compound & symmetry & functional & surface energy σ [J/m^2] \\
\hline
Rh$_{15}$Ta$_2$Ti$_{12}$V$_3$(112) surface & P-4m2 & ML-r2SCAN & 2.25 \\
MgSSe$_4$Zn$_4$(100) surface & Imm2 & ML-r2SCAN & 0.45 \\